Machine-learning estimates, not calculations

Compound & Method & Remark & Work of separation [J m⁻²] \\
\hline
Ca (111) on LiTaO$_3$ (11$\bar{2}$0) & ML-r2SCAN+rVV10 & this method failed a lab check: a work of adhesion's change between two substrates & 1.8 \\